Crystal & Method & Remark & Result \\
\hline
bilayer bismuth & ML-r2SCAN+rVV10 & this method failed a lab check & W_sep 0.374 J/m² \\
amorphous Ti0.7Si0.3S2 on 4H-SiC & ML-r2SCAN with hybrid band edges & a learned potential made the glass; this method failed a lab check & conduction band offset (Ti₀.₇Si₀.₃S₂ minus 4H-SiC) 0.40 eV \\